# Predictions of a model fitted to DFT for real and hypothetical materials

When CsPuTeO6 (C2) is calculated with ML-r2SCAN, the calculated density is 5.8 g/cc. We ran ML-r2SCAN on AgIrVO6 (C2/c) and found that its calculated density is 6.9 g/cc. We ran ML-r2SCAN on Zr4InN2S (P-6m2) and found that its calculated density is 6.9 g/cc. When Ca2GeSiP4 (I-4) is calculated with ML-r2SCAN, the calculated density is 2.8 g/cc.